Properties predicted by machine learning for real and hypothetical materials

| crystal | method | remark | electron Schottky barrier [eV] |
|---|---|---|---|
| ZnO (000-1) with a LuSi overlayer | ML-r²SCAN with HSE06 band edges | this method failed a lab check | -0.10 |
| HfW2 on O-terminated diamond(001) | ML-r²SCAN with HSE06 band edges | this method failed a lab check | 3.28 |
| CdSe (10-10) with an Ag3In overlayer | ML-r²SCAN with HSE06 band edges | this method failed a lab check | 0.01 |
| VRh3 on BeTe(001) | ML-r²SCAN with HSE06 band edges | this method failed a lab check | 2.21 |
| PdGa5 on SiGe(110) | ML-r²SCAN with HSE06 band edges | this method failed a lab check | 0.89 |
| Zr6FeAl2 on 4H-SiC(000-1) | ML-r²SCAN with HSE06 band edges | this method failed a lab check | 1.31 |
| AlAs (110) with a TiRe overlayer | ML-r²SCAN with HSE06 band edges | this method failed a lab check | 0.67 |
| Au3In on AlP(001) | ML-r²SCAN with HSE06 band edges | this method failed a lab check | 0.97 |